{"formula": "Fe₅Ni (150) surface", "sg": "No. 65", "xc": "ML-r²SCAN+rVV10", "surface energy [J/m2]": 2.89}
{"formula": "LaTh₂Ta₂Si₆C (102) surface", "sg": "No. 99", "xc": "ML-r2SCAN", "surface energy [J/m2]": 1.58}